{"compound": "amorphous Al42Y33Hf25 oxynitride with 17% N", "method": "ML-r2SCAN meta-GGA", "remark": "a learned potential made the glass", "static dielectric constant": 15.6}
{"compound": "amorphous 68.4ZnO-19.7In₂O₃-11.8Ga₂O₃ (mol%)", "method": "ML-r2SCAN meta-GGA", "remark": "a learned potential made the glass", "static dielectric constant": 13.7}
{"compound": "amorphous Hf₀.₈Lu₀.₂O₁.₂₆₇N₀.₄₂₂", "method": "ML-r2SCAN meta-GGA", "remark": "a learned potential made the glass", "static dielectric constant": 21.2}
{"compound": "amorphous 37.8Ta₂O₅–42.5TiO₂–19.7Bi₂O₃ (mol%)", "method": "ML-r2SCAN meta-GGA", "remark": "a learned potential made the glass", "static dielectric constant": 24.7}